Estimates from a network trained on simulations (not simulated directly).

At the ML-r2SCAN level, Fe4 Mn1 Ti1 (space group F-43m) shows a predicted band gap of 0.00 eV. According to ML-r2SCAN with HSE06 band edges, a Sr dopant on an Ag site in Ag1 Ga2 Li1 O4 (space group I2_13) (remark: further charges may be stable) has a transition level above valence band (0/-1) of 2.84 eV. At the ML-r2SCAN level, Ca8 S1 Se7 (space group P-43m) shows a mean lattice thermal conductivity with one isotope of each element at 300 K by the Boltzmann equation in r2SCAN of 5.1 W/(m K). At the ML-HSE06 level, an Ag self-interstitial in Ag2 As1 Cs1 S1 Se3 (space group Ama2) (remark: further charges may be stable) shows a transition level above valence band (+1/0) of 1.18 eV. At the ML-r2SCAN level, P0.57Zr0.43O2.29 glass (remark: a learned potential made the glass) shows a static dielectric constant of 9.4. At the ML model of a learned potential level, amorphous Si59La33Mg8 oxide shows a density of 3.84 g/cm³. According to ML-r2SCAN+rVV10, amorphous Ba87La13 oxynitride with 6% N (remark: a learned potential made the glass) has a Young's modulus of 38.8 GPa. According to ML-r2SCAN+U, Cu5TiO4(BO3)2 (space group Pmc21) has a hole mass of 3.8 m_e. At the ML-r2SCAN level, a neutral Fe vacancy in Na2FePt3 (space group R-3m) (Fe-rich) shows a formation energy of 1.07 eV. At the ML-r2SCAN level, the (310) surface of ZrPd9Au2 (space group P4/mmm) shows a work function of 4.86 eV. According to ML-r2SCAN, Sm2BeO4 (space group I4/mmm) has a formation energy of -3.39 eV per atom. According to ML-r2SCAN+rVV10, C8Cs7CuF3N4O4S (space group Cc) has a hole mass of 17.1 m_e.